Crystal  Space group  Case  Method  Remark  Defect's formation energy in mid-gap, under the growth that favours it [eV]
NbBSe2S  R3m, No. 160  H_i center  an ML model of the study of a defect (r2SCAN+rVV10, against HSE06's band edges)  further charges may be stable  1.53